Surrogate-model predictions

At the ML-HSE06 level, a Cr_i-K_i pair in Si shows a binding energy for neutral pair from neutral constituents (isolated defects minus complex) of 0.31 eV.

According to ML-estimated HSE06, an Al_Cu-Mo_Cu pair in cuprite (Cu2O) has a binding energy for Al_Cu^{+1} + Mo_Cu^{+1} → (Al_Cu–Mo_Cu)^{+2} (isolated defects minus complex) of -0.39 eV.

At the ML-estimated HSE06 level, a Si_In-Ta_In pair in InP shows a binding energy for Fermi energy at mid-gap (isolated defects minus complex) of -0.54 eV.

According to ML-HSE06, a B_Ga-Ti_Ga pair in beta-Ga2O3 (space group C2/m) has a binding energy for B_Ga^{+1} + Ti_Ga^{+1} → (B_Ga–Ti_Ga)^{+2} (isolated defects minus complex) of -0.14 eV.

According to surrogate HSE06, Cu on Sn's site next to interstitial Cr in rutile SnO2 (space group P42/mnm) has a binding energy for Fermi energy at the conduction band edge (isolated defects minus complex) of 3.39 eV.

According to estimated HSE06, a Cu_Mg-H_i pair in MgO has a binding energy for Cu_Mg^{-1} + H_i^{-1} → (Cu_Mg–H_i)^{-2} (isolated defects minus complex) of 0.15 eV.

At the ML-predicted HSE06 level, interstitial H next to interstitial Li in alpha-quartz SiO2 (space group P3221) shows a binding energy for Fermi energy at mid-gap (isolated defects minus complex) of -0.56 eV.

At the ML-HSE06 level, Na on Zn's site next to Te on Se's site in zinc-blende ZnSe (space group F-43m) shows a binding energy for Na_Zn^{-1} + Te_Se^{+2} + h⁺ → (Na_Zn–Te_Se)^{+2} (isolated defects minus complex) of 1.18 eV.